Estimated by a model fitted to DFT

When Pm-3m LaMg(110) on R-3m ScAlCO(01-12) is calculated with estimated r2SCAN+rVV10 (remark: this method failed a lab check: work of separation), the ideal work of separation (W_sep) is 1.5 J/m2.
When Fe(110) on top of cuprite-structured Cu2O(111) is calculated with estimated r2SCAN+rVV10 (remark: this method failed a lab check: a work of adhesion's change between two substrates), the separation work is 2.68 J/m2.
When a PtSn2(111) [Fm-3m]/PdCoO2(0001) [R-3m] stack is calculated with estimated r2SCAN+rVV10, the ideal work of separation (W_sep) is 3.17 J/m2.
We ran estimated r2SCAN+rVV10 on a Nb3Au(100) [Pm-3n]/Ti2AlC(0001) [P63/mmc] stack and found that its ideal work of separation (W_sep) is 4.47 J/m2.
When Pm-3n Nb3Sn(100) on Fd-3m Si(100) is calculated with estimated r2SCAN+rVV10 (remark: this method failed a lab check: work of separation), the ideal work of separation (W_sep) is 3.51 J/m2.
We ran estimated r2SCAN+rVV10 on a Sr2Ru3O10(100) [C2/m]/GaN(111)A [F-43m] stack (remark: this method failed a lab check: work of separation) and found that its ideal work of separation (W_sep) is 2.03 J/m2.
We ran estimated r2SCAN+rVV10 on an InAs(100) [F-43m]/CaHCl(001) [P4/nmm] stack and found that its ideal work of separation (W_sep) is 0.21 J/m2.
We ran estimated r2SCAN+rVV10 on an IrO2(100) [P42/mnm]/ZnS(111)B [F-43m] stack (remark: this method failed a lab check: work of separation) and found that its ideal work of separation (W_sep) is 0.69 J/m2.
We ran estimated r2SCAN+rVV10 on Re(0001) on top of CrB-structured NbB(010) (remark: this method has passed no lab check, and failed one on pairs that react) and found that its separation work is 4.85 J/m2.
We ran estimated r2SCAN+rVV10 on an Ir3Ge7(100) [Im-3m]/GdSb(100) [Fm-3m] stack and found that its ideal work of separation (W_sep) is 1.73 J/m2.
We ran estimated r2SCAN+rVV10 on a LaMg(110) [Pm-3m]/SrRuO3(100) [Pnma] stack and found that its ideal work of separation (W_sep) is 4.09 J/m2.
We ran estimated r2SCAN+rVV10 on Fd-3m LaRu2(111) on R-3 CaSnO3(01-12) (remark: this method failed a lab check: work of separation) and found that its ideal work of separation (W_sep) is 1.92 J/m2.
When a ThGe(100) [Fm-3m]/BaHI(001) [P4/nmm] stack is calculated with estimated r2SCAN+rVV10 (remark: this method failed a lab check: work of separation), the ideal work of separation (W_sep) is 0.34 J/m2.
We ran estimated r2SCAN+rVV10 on an In(001) [I4/mmm]/Ta2Si(211) [I4/mcm] stack and found that its ideal work of separation (W_sep) is 2.16 J/m2.
When a TiRe(100) [Pm-3m]/HfN(100) [Fm-3m] stack is calculated with estimated r2SCAN+rVV10, the ideal work of separation (W_sep) is 6.59 J/m2.
When a SiS2(110) [Ibam]/Sr2Sn(001) [Pnma] stack is calculated with estimated r2SCAN+rVV10, the ideal work of separation (W_sep) is 0.46 J/m2.
When Au(111) on top of ZrO2(100) (polar orthorhombic hafnia type) is calculated with estimated r2SCAN+rVV10 (remark: this method failed a lab check: a work of adhesion's change between two substrates), the separation work is 0.71 J/m2.
We ran estimated r2SCAN+rVV10 on a CaO(100) [Fm-3m]/BaMg2Bi2(10-11) [P-3m1] stack and found that its ideal work of separation (W_sep) is 0.54 J/m2.
When Ni(111) on top of Si-ended W5Si3-structured W5Si3(110) is calculated with estimated r2SCAN+rVV10 (remark: this method has passed no lab check, and failed one on pairs that react), the separation work is 4.35 J/m2.
When a NiO(100) [Fm-3m]/PbSe(100) [Fm-3m] stack is calculated with estimated r2SCAN+rVV10, the ideal work of separation (W_sep) is 0.72 J/m2.
When a V(111) [Im-3m]/YbHg(110) [Pm-3m] stack is calculated with estimated r2SCAN+rVV10, the ideal work of separation (W_sep) is 2.65 J/m2.
When a PtCoO2(01-12) [R-3m]/TiNiSn(110) [F-43m] stack is calculated with estimated r2SCAN+rVV10 (remark: this method failed a lab check: work of separation), the ideal work of separation (W_sep) is 3.47 J/m2.
When a ZrH2(112) [I4/mmm]/TmIn3(100) [Pm-3m] stack is calculated with estimated r2SCAN+rVV10, the ideal work of separation (W_sep) is 2.09 J/m2.
When a WN(10-10) [P-6m2]/CrB(111) [Cmcm] stack is calculated with estimated r2SCAN+rVV10, the ideal work of separation (W_sep) is 2.37 J/m2.